Estimates, from a fitted model

For each compound: ML-estimated band-gap energy [electron-volts]; ML-estimated θ_D [K]; ML-estimated formation enthalpy [eV per atom]
ZnFeAs2S0.1O6.9 = 2.89, 392, -1.57
Mo0.96La0.04O3 = 2.67, 365, -1.98
Al0.16Ga0.84P = 2.30, 446, -0.56
C8CaF4O6 = 4.19, 250, -1.17
Pd0.384Tm0.576Te = 0.43, 183, -1.22
Hg4I3P2 = 1.76, 115, -0.21
PdS3Zn = 1.44, 273, -0.52
IF3 (iodine(III) fluoride) = 3.13, 174, -1.33
NaSnPS4 (Pnnm) = 2.49, 219, -0.66
AlAsCdSe (R3m) = 2.06, 257, -0.67
Sb0.05B0.95 = 1.85, 1001, -0.07
Ge2Sb2Se5 = 0.92, 212, -0.30
KLaSiTe4 = 1.81, 144, -1.04
Mn0.8025Ba0.2675Fe1.94O4 = 1.63, 480, -1.95
Ga1.25Sb0.75Te0.3 = 0.74, 255, -0.28
EuNd2O4 = 2.23, 350, -3.59